ML-r²SCAN+U predicts that ScCr(BO3)2 in R-3 has an energy gain of the FM state over the most stable alternative spin configuration of 1 meV per magnetic atom.
ML-r2SCAN meta-GGA predicts that tetragonal Ta2FeMnSr4O12 in P42/mmc, no. 131 has an energy gain of the FM state over the most stable alternative spin configuration of -65 meV per magnetic atom.